# Neural-network predictions (not calculations)

We ran ML-r²SCAN on crystalline Ru3W on a-Al2O3 (remark: a learned potential made the glass; this method failed a lab check) and found that its effective work function (EWF) is 4.64 eV.
When Be3Co on a-ZrO2, with 4.5 interfacial O atoms per nm² is calculated with ML-r²SCAN (remark: a learned potential made the glass; this method failed a lab check), the effective work function (EWF) is 3.70 eV.
We ran ML-r²SCAN on crystalline Cu3NbC4 on a-Al2O3, with 7 interfacial O atoms per nm² (remark: a learned potential made the glass; this method failed a lab check) and found that its effective work function (EWF) is 4.89 eV.
We ran ML-r²SCAN on HfTa on a-HfSiO4, with 2 interfacial O atoms per nm² (remark: a learned potential made the glass; this method failed a lab check) and found that its effective work function (EWF) is 4.01 eV.
We ran ML-r²SCAN on crystalline TaAlN2 on amorphous HfO2 (remark: a learned potential made the glass; this method failed a lab check) and found that its effective work function (EWF) is 3.94 eV.
We ran ML-r²SCAN on crystalline PtC on a-Al2O3, with 7 interfacial O atoms per nm² (remark: a learned potential made the glass; this method failed a lab check) and found that its effective work function (EWF) is 5.56 eV.
We ran ML-r²SCAN on crystalline MoTaN2 on a-Al2O3 (remark: a learned potential made the glass; this method failed a lab check) and found that its effective work function (EWF) is 4.86 eV.
When crystalline TaTiN2 on a-HfO2, with 7 interfacial O atoms per nm² is calculated with ML-r²SCAN (remark: a learned potential made the glass; this method failed a lab check), the effective work function (EWF) is 5.18 eV.
We ran ML-r²SCAN on La3Ti on a-HfSiO4 (remark: a learned potential made the glass; this method failed a lab check) and found that its effective work function (EWF) is 3.68 eV.
When HfCr on a-HfO2 is calculated with ML-r²SCAN (remark: a learned potential made the glass; this method failed a lab check), the effective work function (EWF) is 3.54 eV.
We ran ML-r²SCAN on IrV on a-Al2O3 (remark: a learned potential made the glass; this method failed a lab check) and found that its effective work function (EWF) is 4.32 eV.
We ran ML-r²SCAN on crystalline Ru3WC4 on a-HfO2 (remark: a learned potential made the glass; this method failed a lab check) and found that its effective work function (EWF) is 4.48 eV.